SrCa3Ga13RuRh2 (R-3m) / ML-r2SCAN / dielectric loss factor ε″ at 633 nm wavelength 21.4
tetragonal BaCa₃Rh₁₆Si₁₆ (I4/m) / ML-r2SCAN / dielectric loss factor ε″ at 633 nm wavelength 17.0
tetragonal AsZnZr₄ (P4/mcc) / ML-r2SCAN / dielectric loss factor ε″ at 633 nm wavelength 20.9
monoclinic AsP₂ (C2/m) / ML-r2SCAN+rVV10 / dielectric loss factor ε″ at 633 nm wavelength 4.5